Machine-learning estimates for materials that may not exist (not calculations).

At the ML-r²SCAN+rVV10 level, monolayer ZrS2 on NiSi2(111) shows an unrelaxed work of separation W_sep of 0.72 J m-2.

According to ML-r²SCAN+rVV10, ML WSSe (Se side down) contacted by ZrC(100) has an unrelaxed work of separation W_sep of 0.48 J m-2.

At the ML-r²SCAN+rVV10 level, ML MoSSe (S side down) contacted by VS2 shows an unrelaxed work of separation W_sep of 0.34 J m-2.

At the ML-r²SCAN+rVV10 level, ML ZrSe3 contacted by Al(100) shows an unrelaxed work of separation W_sep of 1.03 J m-2.

At the ML-r²SCAN+rVV10 level, ML PtSe2 contacted by NiSi2(111) shows an unrelaxed work of separation W_sep of 0.72 J m-2.

According to ML-r²SCAN+rVV10, monolayer h-BN on RuO2(110) has an unrelaxed work of separation W_sep of 0.42 J m-2.

At the ML-r²SCAN+rVV10 level, ML GaS contacted by Zn(0001) shows an unrelaxed work of separation W_sep of 0.32 J m-2.

According to ML-r²SCAN+rVV10, monolayer MoSSe (S side down) on AuAl2(111) has an unrelaxed work of separation W_sep of 0.76 J m-2.

According to ML-r²SCAN+rVV10, ML GeSe contacted by RuAl(110) has an unrelaxed work of separation W_sep of 3.11 J m-2.

At the ML-r²SCAN+rVV10 level, monolayer MoSSe (Se side down) on VN(100) shows an unrelaxed work of separation W_sep of 0.57 J m-2.

At the ML-r²SCAN+rVV10 level, ML PtSe2 contacted by ZrSiTe shows an unrelaxed work of separation W_sep of 0.27 J m-2.

At the ML-r²SCAN+rVV10 level, ML ZrNCl contacted by HfSiS shows an unrelaxed work of separation W_sep of 0.24 J m-2.

At the ML-r²SCAN+rVV10 level, monolayer MoSi2N4 on Pd(100) shows an unrelaxed work of separation W_sep of 0.70 J m-2.

At the ML-r²SCAN+rVV10 level, ML arsenene contacted by Pt(111) shows an unrelaxed work of separation W_sep of 1.91 J m-2.

According to ML-r²SCAN+rVV10, ML α-In2Se3 (octahedral In down) contacted by As(0001) has an unrelaxed work of separation W_sep of 0.29 J m-2.

At the ML-r²SCAN+rVV10 level, ML GaSe contacted by Ru(11-20) shows an unrelaxed work of separation W_sep of 1.56 J m-2.

According to ML-r²SCAN+rVV10, monolayer WSe2 on TiSe2 has an unrelaxed work of separation W_sep of 0.29 J m-2.

At the ML-r²SCAN+rVV10 level, monolayer SnS2 on 1T-TaSe2 shows an unrelaxed work of separation W_sep of 0.24 J m-2.

According to ML-r²SCAN+rVV10, ML PtSe2 contacted by Nb2CS2 has an unrelaxed work of separation W_sep of 0.31 J m-2.

According to ML-r²SCAN+rVV10, monolayer WSi2N4 on NbC(100) has an unrelaxed work of separation W_sep of 0.43 J m-2.

At the ML-r²SCAN+rVV10 level, monolayer GaTe on Cd(10-10) shows an unrelaxed work of separation W_sep of 0.32 J m-2.

At the ML-r²SCAN+rVV10 level, ML ZrS2 contacted by TiTe2 shows an unrelaxed work of separation W_sep of 0.26 J m-2.

At the ML-r²SCAN+rVV10 level, monolayer ZrS3 on Cd(0001) shows an unrelaxed work of separation W_sep of 0.46 J m-2.

At the ML-r²SCAN+rVV10 level, ML SnO contacted by Cu(100) shows an unrelaxed work of separation W_sep of 1.24 J m-2.